Machine-learning estimates, not calculations

## alpha-quartz O2Si, silicon-lutetium pair (Si_i–Lu_Si)
ML-estimated HSE06 hybrid DFT results
pair binding energy (energy released on pairing) for Fermi energy at the valence band edge: 1.39 eV

## wurtzite GaN, oxygen-vacancy pair (O_i–V_N)
ML-predicted HSE06 hybrid DFT results
pair binding energy (energy released on pairing) for Fermi energy at mid-gap: 1.78 eV

## m-O2Zr, lithium-barium pair (Li_i–Ba_Zr)
ML-predicted HSE06 hybrid DFT results
pair binding energy (energy released on pairing) for (Ba_Zr-Li_i)^{+} formed from Ba_Zr^{0} + Li_i^{+}: 0.39 eV

## c-Si, beryllium-silver pair (BeSi–AgSi)
ML-predicted HSE06 hybrid DFT results
pair binding energy (energy released on pairing) for (Ag_Si-Be_Si)^{-} formed from Ag_Si^{+} + Be_Si^{2-}: 1.53 eV

## HfZrO4 [Pc], S on O's site next to interstitial Be, an ordered alloy
surrogate HSE06 hybrid DFT results
pair binding energy (energy released on pairing) for Fermi energy at mid-gap: 0.3 eV

## 4H-CSi, vacancy-silicon pair (VSi–SiC)
ML-predicted HSE06 hybrid DFT results
pair binding energy (energy released on pairing) for (Si_C-V_Si)^{2+} formed from Si_C^{+} + V_Si^{0} + h⁺: 3.52 eV

## baddeleyite-type HfO2, oxygen-iron pair (O_i–Fe_Hf)
ML-HSE06 hybrid DFT results
pair binding energy (energy released on pairing) for (Fe_Hf-O_i)^{2+} formed from Fe_Hf^{0} + O_i^{2+}: 0.54 eV

## bixbyite In2O3 [Ia-3, No. 206], manganese-hydrogen pair (Mn_i–H_i)
ML-HSE06 hybrid DFT results
pair binding energy (energy released on pairing) for Fermi energy at mid-gap: -0.52 eV